* SrMgPt (P-62m, #189), (11-21)-oriented surface: an ML model of the study of adsorption in HSE06+D4 (starting from r2SCAN's structures) adsorption energy of S by HSE06+D4 -2.49 eV
* Al7Fe10BPd7 (Fmmm, #69), (131)-oriented surface: ML-r2SCAN meta-GGA adsorption energy of HCOO by r2SCAN -2.36 eV
* CaRhTe3 (Cmcm, #63), (011)-oriented surface: ML-r2SCAN meta-GGA adsorption energy of CH3 by r2SCAN 0.58 eV
* Hf3ZrSi2 (P-62m, #189), (21-30)-oriented surface: ML-BEEF-vdW, on RPBE's structures adsorption energy of OH by BEEF-vdW -2.49 eV
* Rh2CdAl (P4/mmm, #123), (102)-oriented surface: ML-RPBE adsorption energy of H by RPBE -0.46 eV
* V5Si3N (P63/mcm), (11-22) surface: ML-RPBE adsorption energy of H by RPBE -0.63 eV
* Y2BC2 (I4/mmm, #139), (103)-oriented surface: an ML model of the study of adsorption in HSE06+D4 (starting from r2SCAN's structures) adsorption energy of CO by HSE06+D4 -2.03 eV
* IrCrSe (P2_13, #198), (100)-oriented surface: an ML model of the study of adsorption in HSE06+D4 (starting from r2SCAN+rVV10's structures) adsorption energy of CO by HSE06+D4 -2.29 eV
* Zn4Pd3Pt (P21), (111) surface: ML-RPBE adsorption energy of O by RPBE 1.10 eV
* Mg12Zr2Sc7Ga15 (P1, #1), (110)-oriented surface: an ML model of the study of adsorption in HSE06 (starting from r2SCAN's structures) adsorption energy of O by HSE06 -2.35 eV
* LiZn3Ga4Sn2As9 (I4/mmm), (110) surface: ML-r2SCAN meta-GGA adsorption energy of CO by r2SCAN -0.53 eV
* Ca2ZnSb (Amm2), (140) surface: ML-BEEF-vdW, on RPBE's structures adsorption energy of H by BEEF-vdW -0.57 eV
* LaFe2GeC (Cmcm, #63), (112)-oriented surface: ML-RPBE adsorption energy of OH by RPBE -1.21 eV
* La2CrCu3Bi4Te4O8 (P4mm, #99), (001)-oriented surface: ML-RPBE adsorption energy of CO by RPBE -0.59 eV
* TiZnRh2 (P4/mmm), (111) surface: ML-RPBE adsorption energy of OH by RPBE -0.88 eV
* MnCu8 (P2/c, #13), (011)-oriented surface: ML-r2SCAN meta-GGA adsorption energy of CO by r2SCAN -1.07 eV
* Heusler Co2MnGe, (110)-oriented surface: ML-r2SCAN meta-GGA adsorption energy of O by r2SCAN -0.81 eV
* BaAuBi (P-6m2, #187), (10-10)-oriented surface: ML-RPBE adsorption energy of H by RPBE 0.11 eV
* VRe7PdAu3 (P2/m), (110) surface: ML-r2SCAN meta-GGA adsorption energy of OOH by r2SCAN 2.72 eV
* Zr4CSe5 (C2/m, #12), (100)-oriented surface: ML-r2SCAN meta-GGA adsorption energy of H by r2SCAN 0.20 eV
* Ni2Cu (Cm, #8), (401)-oriented surface: an ML model of the study of adsorption in HSE06 (starting from r2SCAN's structures) adsorption energy of F by HSE06 -0.35 eV
* SrCaMg2Ag4 (Pmma, #51), (100)-oriented surface: ML-r2SCAN meta-GGA adsorption energy of H by r2SCAN -0.46 eV
* LaYMgIn (F-43m, #216), (110)-oriented surface: ML-RPBE adsorption energy of H by RPBE -0.80 eV
* Mg2FZr5 (Cmcm, #63), (001)-oriented surface: ML-r2SCAN meta-GGA adsorption energy of CO by r2SCAN -3.41 eV